Approximate values from a learned model for known or invented materials (not first-principles results).

| crystal | symmetry | case | functional | surface energy γ [J/m^2] |
|---|---|---|---|---|
| YCo2In | Fm-3m | (210) surface | ML-r²SCAN | 1.4 |
| Mn6AlGe(201) surface | Pm-3, no. 200 | - | ML-r²SCAN | 1.5 |